# Neural-network predictions for real and hypothetical materials

1. Na2MgZrO4 in Aem2: ML-r2SCAN shifted to the HSE06 gap efficiency of an ideal solar cell 0.5 μm thick by direct absorption 0.1 %
2. C10H10Cl4CuN2S in P-1, No. 2: ML-r2SCAN+rVV10 shifted to the HSE06 gap efficiency of an ideal solar cell 0.5 μm thick by direct absorption 2.5 %
3. C18H30Cl2O2P2PtS2 in P-1, No. 2: ML-r2SCAN+rVV10 shifted to the HSE06 gap efficiency of an ideal solar cell 0.5 μm thick by direct absorption 0.2 %
4. Rb2WCl2Br4 in I4/mmm, No. 139: ML-r2SCAN+U+rVV10 shifted to the HSE06 gap efficiency of an ideal solar cell 0.5 μm thick by direct absorption 6.9 %
5. Cd4In7GaS16 in P3m1, No. 156: ML-r2SCAN shifted to the HSE06 gap efficiency of an ideal solar cell 0.5 μm thick by direct absorption 19.7 %
6. Ba4HfTiSe4S4 in Cmmm, No. 65: ML-r2SCAN shifted to the HSE06 gap efficiency of an ideal solar cell 0.5 μm thick by direct absorption 21.1 %
7. CuAsO3F in P-1, No. 2: ML-r2SCAN shifted to the HSE06 gap efficiency of an ideal solar cell 0.5 μm thick by direct absorption 0.0 %
8. Li3AlGa2Pt3F18 in P-31c, No. 163: ML-r2SCAN shifted to the HSE06 gap efficiency of an ideal solar cell 0.5 μm thick by direct absorption 0.7 %
9. Cs2RbPaF8 in I-4m2, No. 119: ML-r2SCAN shifted to the HSE06 gap efficiency of an ideal solar cell 0.5 μm thick by direct absorption 0.0 %
10. H7N19O2F6 in P-1, No. 2: ML-r2SCAN+rVV10 shifted to the HSE06 gap efficiency of an ideal solar cell 0.5 μm thick by direct absorption 0.1 %
11. RbY3V6O20 in C222_1, No. 20: ML-r2SCAN shifted to the HSE06 gap efficiency of an ideal solar cell 0.5 μm thick by direct absorption 0.0 %
12. La2WO6 in P2_12_12_1, No. 19: ML-r2SCAN shifted to the HSE06 gap efficiency of an ideal solar cell 0.5 μm thick by direct absorption 0.1 %